Estimated by a model fitted to DFT

crystal  theory  remark  separation work [J/m²]
tetragonal Ta$_2$Ni(110) on a tetragonal Hf$_2$Si(101) substrate  estimated r2SCAN+rVV10  -  4.56
orthorhombic Zr$_3$AlN(001) on a hexagonal YB$_2$(10$\bar{1}$1) substrate  estimated r2SCAN+rVV10  -  2.68
Fm-3m ScS(100) on P63/mmc Pt2Si3(10-10)  estimated r2SCAN+rVV10  -  1.43
P63/mmc Zr(0001) on Fm-3m LiBr(100)  estimated r2SCAN+rVV10  this method failed a lab check: work of separation  0.57
cubic TmMg(100) on an orthorhombic VB(010) substrate  estimated r2SCAN+rVV10  -  3.44
chalcopyrite CaGeN$_2$(100) on a monoclinic ZnWO$_4$(110) substrate  estimated r2SCAN+rVV10  -  2.95
Pnma Ni2Si(001) on P63/m Ti3Se4(10-10)  estimated r2SCAN+rVV10  -  2.21
rhombohedral PrAlO$_3$(01$\bar{1}$2) on a cubic GaP(110) substrate  estimated r2SCAN+rVV10  -  1.07
P4/nmm SrHBr(001) on Pnma Ca2Si(100)  estimated r2SCAN+rVV10  -  0.31
P21/c Pt5Se4(001) on I-42d ZnSnAs2(110)  estimated r2SCAN+rVV10  this method failed a lab check: work of separation  0.87
orthorhombic RuB$_2$(001) on a rhombohedral ZnSnF$_6$(11$\bar{2}$0) substrate  estimated r2SCAN+rVV10  this method failed a lab check: work of separation  1.44
hexagonal LiPd(10$\bar{1}$1) on a C49 ZrSi$_2$(010) substrate  estimated r2SCAN+rVV10  -  3.5
fcc Pb(111) on a PuBr3-type DyCl$_3$(010) substrate  estimated r2SCAN+rVV10  this method failed a lab check: work of separation  0.33
cubic ScPt(110) on a cubic BeS(110) substrate  estimated r2SCAN+rVV10  this method failed a lab check: work of separation  1.45
Fm-3m Cu(100) on P4/nmm PrOI(001)  estimated r2SCAN+rVV10  this method failed a lab check: work of separation  0.41
fcc Rh(111) on a FeB-type ZrGe(001) substrate  estimated r2SCAN+rVV10  -  3.78